| Crystal | Symmetry | Method | Speed of longitudinal sound waves [km s⁻¹] |
|---|---|---|---|
| HfMg8Ga7SbPd7 | No. 216 | ML-DFT-r2SCAN | 4.5 |